Within ML-r²SCAN, Y6SnRu3Pb3O23 (P21/m) (at 300 K) is found to have an isochoric heat capacity of 2.58 MJ/(m³ K).

Cd2MgO3 (Imm2) (T = 300 K) was studied in ML-r²SCAN, where its isochoric heat capacity equals 2.30 MJ/(m³ K).

K2Y2Ge2Se3S3 (Pm) (at 300 K) was studied in ML-r2SCAN+rVV10, where its isochoric heat capacity equals 1.49 MJ/(m³ K).

Within ML-r²SCAN, K2NiO2 (I4/mmm) (T = 300 K) is found to have an isochoric heat capacity of 1.85 MJ/(m³ K).

Within ML-r²SCAN, AsBaO6Th (P-31c) (T = 300 K) is found to have an isochoric heat capacity of 2.04 MJ/(m³ K).

Within ML-r2SCAN+rVV10, AgBaLuTe3 (Cmcm) (T = 300 K) is found to have an isochoric heat capacity of 1.29 MJ/(m³ K).

Within ML-r2SCAN+U+rVV10, AlO2 (P-3m1) (T = 300 K) is found to have an isochoric heat capacity of 2.92 MJ/(m³ K).

CaMgZnAsN (P1) (at 300 K) was studied in ML-r²SCAN, where its isochoric heat capacity equals 2.09 MJ/(m³ K).

KHfBe2F10 (P312) (at 300 K) was studied in ML-r²SCAN, where its isochoric heat capacity equals 2.23 MJ/(m³ K).

Be5Al2S8 (Pbcm) (at 300 K) was studied in ML-r²SCAN, where its isochoric heat capacity equals 1.90 MJ/(m³ K).

As5Cd2Cs2Rb3Zn3 (P2_1/m) (T = 300 K) was studied in ML-r2SCAN+rVV10, where its isochoric heat capacity equals 1.35 MJ/(m³ K).

Within ML-r2SCAN+U, BeNiO9Ti3Zn (P3) (T = 300 K) is found to have an isochoric heat capacity of 3.04 MJ/(m³ K).

CdMg14Ni2O20Pr2 (P4/mmm) (T = 300 K) was studied in ML-r2SCAN+U, where its isochoric heat capacity equals 3.09 MJ/(m³ K).

LaVO3 (lanthanum vanadite) (P-1) (T = 300 K) was studied in ML-r2SCAN+U, where its isochoric heat capacity equals 2.65 MJ/(m³ K).

K2PdS8O26 (P-1) (at 300 K) was studied in ML-r²SCAN, where its isochoric heat capacity equals 1.78 MJ/(m³ K).

Within ML-r2SCAN+rVV10, CrPS2Se2 (C2/m) (T = 300 K) is found to have an isochoric heat capacity of 1.67 MJ/(m³ K).

Within ML-r²SCAN, IrNd6O12 (R-3) (T = 300 K) is found to have an isochoric heat capacity of 2.26 MJ/(m³ K).

Within ML-r2SCAN+rVV10, MnO5Ra3 (I4/mcm) (T = 300 K) is found to have an isochoric heat capacity of 1.98 MJ/(m³ K).

Within ML-r²SCAN, BaHgO2 (R-3m) (T = 300 K) is found to have an isochoric heat capacity of 1.50 MJ/(m³ K).

CoK2O8W2 (P-1) (T = 300 K) was studied in ML-r2SCAN+U, where its isochoric heat capacity equals 2.19 MJ/(m³ K).

Within ML-r²SCAN, P3SbSi2Zn2 (C2) (T = 300 K) is found to have an isochoric heat capacity of 1.72 MJ/(m³ K).

Al3B2InMg5O14 (P2_1/c) (T = 300 K) was studied in ML-r²SCAN, where its isochoric heat capacity equals 2.92 MJ/(m³ K).

Within ML-r2SCAN+rVV10, SiSe (silicon monoselenide) (Cmc2_1) (T = 300 K) is found to have an isochoric heat capacity of 1.47 MJ/(m³ K).

Ac2O7Zr2 (P1) (T = 300 K) was studied in ML-r²SCAN, where its isochoric heat capacity equals 2.26 MJ/(m³ K).

Within ML-r²SCAN, Sr2CaAg3As3Se6S3 (P-1) (at 300 K) is found to have an isochoric heat capacity of 1.56 MJ/(m³ K).

Within ML-r²SCAN, Ba2Cu5NdS6 (C2/m) (T = 300 K) is found to have an isochoric heat capacity of 1.87 MJ/(m³ K).

Within ML-r²SCAN, NaSe2Tb (R-3m) (T = 300 K) is found to have an isochoric heat capacity of 1.56 MJ/(m³ K).

Within ML-r2SCAN+rVV10, Ge2Se6SrZn (Cc) (T = 300 K) is found to have an isochoric heat capacity of 1.44 MJ/(m³ K).

Within ML-r2SCAN+rVV10, Bi4MgTe7 (P-3m1) (T = 300 K) is found to have an isochoric heat capacity of 1.20 MJ/(m³ K).

Within ML-r²SCAN, BBaF2InO3 (P-62c) (T = 300 K) is found to have an isochoric heat capacity of 2.31 MJ/(m³ K).

Within ML-r²SCAN, LiSc2OsO6 (C2/m) (at 300 K) is found to have an isochoric heat capacity of 2.86 MJ/(m³ K).

Ni2O4Zr (Fd-3m) (T = 300 K) was studied in ML-r2SCAN+U, where its isochoric heat capacity equals 2.86 MJ/(m³ K).